Estimates, from a fitted model

Columns: ML-estimated thermal conductivity k [W/(m K)]; ML-estimated highest phonon frequency [meV]; ML-estimated enthalpy of formation from the elements [eV/atom]; ML-estimated Debye temperature Θ_D [K]; ML-estimated volume per atom [Å³]
Na1.14Rh0.96Ti0.86O4: 3.5 91 -2.1 458 11.27
Pb3O4I2: 0.9 66 -1.0 162 21.2
V4LaSe4 (No. 55): 1.7 37 -1.1 290 19.06
RuBi: 10 25 0.17 200 20.7
Ag0.01Pb0.99S: 2.1 8.1 -0.50 186 26.1
Ga2NiTe4: 2.4 31 -0.40 186 27.2
MnGeCoO4: 3.5 96 -1.9 491 11.20
MnBr (manganese(I) bromide): 2.4 27 -0.8 178 24.3
RbMg4P3: 3.4 44 -0.8 358 23.9
TeO (tellurium(II) oxide): 4.3 66 -0.8 221 18.92
Cu3BiSe4: 4.3 26 -0.23 198 22.9
GdCu0.85Au0.15As2: 13 28 -0.9 247 19.29
PSbSe: 1.9 47 -0.14 211 25.4
diopside-type CaMg(GeO3)2: 5.5 110 -2.6 514 11.78
Cu2Te3P (P321): 2.6 43 -0.08 193 25.5
YSiTe (No. 216): 9 47 -1.1 263 25.5
GaAs2I9: 0.50 31 -0.29 111 41.4
Zr0.47Ti0.53CoSb (No. 216): 12 34 -0.71 398 17.77
Ni3Ag2ClF7: 1.5 65 -1.8 302 13.17
Cd2SnSiAs4: 3.1 49 -0.17 246 25.5
BaFeS2: 1.7 46 -1.5 262 24.5
Cd0.07Mg0.93Te: 3.5 35 -1.0 195 32.7
ordered Sr0.6Ca0.4F2: 4.0 44 -4.2 409 15.11
SrSnBiS3F: 0.73 45 -1.5 220 23.8